These calculated values have been blurred a little, so none is exact.

For a Hf-for-Al substitution neighboring a S-for-N substitution (HfAl–SN) in wurtzite AlN (P63mc, hexagonal), we find the approximate HSE06 hybrid DFT trap depth Ec − Et (+1/+2) to be about 2.0 eV.
The approximate HSE06 hybrid DFT result for the energy on the substitutional site in the interior of Ge relative to the main interface site of Se replacing Ge or Si at the interface between Ge and the Si(110) substrate (1.59×10¹⁴ per cm²) is 0.0 eV.
The table lists the approximate r2SCAN meta-GGA E(solute at interface) − E(solute in bulk AlN) for substitutional P on the N site at the AlN/GaN(0001) interface (0.71×10¹⁴ per cm²) as -1.38 eV.
The approximate HSE06 hybrid DFT prediction for the migration energy barrier along the [0 1 0] direction of Mg interstitial migration in ordered crystalline InGaZnO4 (+2 charge state) is about 1.45 eV.
Approximate HSE06 hybrid DFT predicts the binding energy (energy cost of separating the pair) for neutral defects for a C-for-P substitution neighboring a P vacancy (CP–VP) in zinc blende InP to be about 1.61 eV.
[approximate r2SCAN meta-GGA] The upper limit on E_mig for (2 0 -1) in-plane diffusion for C migration by the vacancy mechanism in Ga2O3 (C2/m, β-phase, on O's site, paired with a vacancy of O, charge 0) is about 2.75 eV.
If approximate r2SCAN meta-GGA is used for a Cd-for-In substitution neighboring a S-for-P substitution (CdIn–SP) in cubic InP (F-43m, cubic), the resulting minimum computed energy of the pair at 4.9 Å relative to the pair at its shortest separation (total charge 0) is about 0.3 eV.
The approximate HSE06 hybrid DFT binding energy (energy cost of separating the pair) for (C_O-F_i) (q = +3) from C_O (q = +4) + F_i (q = -1) for C on O's site next to interstitial F in bixbyite In2O3 (Ia-3) (remark: C_O–F_i(+3) can rearrange into a lower defect; C_O–F_i(+3) may not be converged; the host may rearrange around C_O(+4); F_i can rearrange into a lower defect) is 1.2 eV.
Approximate r2SCAN meta-GGA predicts the upper limit on E_mig for (2 0 -1) in-plane diffusion for Cl migration by the interstitial mechanism in Ga2O3 (C2/m, β-phase, charge -1) to be about 2.11 eV.
With approximate r2SCAN meta-GGA, the free energy change per solute atom on segregation from the bulk to grain boundaries for Mo in Cu at 750 K is -0.54 eV.
Q: What is the approximate r2SCAN meta-GGA activation energy for diffusion (Ea) for Ti-vacancy-assisted migration of Ti-site Re in hcp Ti? A: about 2.94 eV.
The binding energy (energy cost of separating the pair) for neutral defects obtained with approximate HSE06 hybrid DFT for an Al-for-Hf substitution neighboring a N-for-O substitution (AlHf–NO) in ferroelectric orthorhombic HfO2 is 1.87 eV.
Property: W_sep; system: the C15 HfMo2(111)/hexagonal BeO(0001)A interface (remark: this method failed a lab check: work of separation); approximate r2SCAN+rVV10 value: about 2.7 J m⁻².
Evaluating the ΔE_seg (bulk Ge → interface) for Be replacing Ge or Si at the interface between Ge and the Si(111) substrate (1.95×10¹⁴ per cm²) with approximate r2SCAN meta-GGA gives 0.15 eV.
Note that the approximate r2SCAN+rVV10 with HSE06 band edges conduction band offset of BaO2 with respect to Ag2O3 for a tetragonal BaO2(001)/orthorhombic Ag2O3(010) stack is 2.56 eV.
Modelling largely disordered Mo3Sr on amorphous HfO2 with 4.5 O/nm² between them (remark: a learned potential made the glass) with approximate r2SCAN meta-GGA, one finds that the W_sep (unrelaxed) is 3.17 J m⁻².
